Estimates for ideal, clean interfaces

Ti2GaC (10-10) [P6_3/mmc] on iron platinum (101) [P4/mmm]; surrogate r2SCAN+rVV10; interface separation energy 2.25 J m⁻²
Fm-3m LiCl(100) on P21/m Bi2In4S9(100); surrogate r2SCAN+rVV10; interface separation energy 0.2 J m⁻²
ZrNi3 (0001) [P6_3/mmc] on niobium monoboride (001) [Cmcm]; surrogate r2SCAN+rVV10; interface separation energy 4.56 J m⁻²
NdHg (111) [Pm-3m] on LiPd (0001) [P-6m2]; surrogate r2SCAN+rVV10; interface separation energy 2.56 J m⁻²
lanthanum monoselenide (100) [Fm-3m] on copper zinc silicon sulfide (010) [Pmn2_1]; surrogate r2SCAN+rVV10 (remark: this method failed a lab check: work of separation); interface separation energy 0.72 J m⁻²
C2/m TaSb2(001) on Fm-3m ScB12(110); surrogate r2SCAN+rVV10; interface separation energy 3.55 J m⁻²
P21/c Co2Al9(001) on Pnma YCuS2(100); surrogate r2SCAN+rVV10 (remark: this method failed a lab check: work of separation); interface separation energy 1.03 J m⁻²
R-3m Ti5Al2C3(0001) on Im-3m V(111); surrogate r2SCAN+rVV10; interface separation energy 4.02 J m⁻²